Surrogate-model predictions

orthorhombic FeAl3Si2(001)/tetragonal InGaAs2(100) [zincblende (110)] was studied in ML-predicted r2SCAN+rVV10 (remark: this method failed a lab check: work of separation), where its work of separation W_sep equals 1.7 J m-2.

TiSi2(010) (Cmcm)/monoclinic Ir4Si5(001) was studied in ML-predicted r2SCAN+rVV10, where its work of separation W_sep equals 3.7 J m-2.

Within ML-predicted r2SCAN+rVV10, Ru(0001) deposited on C40-type NbSi2(11−21) (remark: this method has passed no lab check, and failed one on pairs that react) is found to have a work of separation W_sep of 5.1 J m-2.

I4/mcm Ta2Ni(211) on I41md NbP(101) was studied in ML-predicted r2SCAN+rVV10, where its work of separation W_sep equals 4.6 J m-2.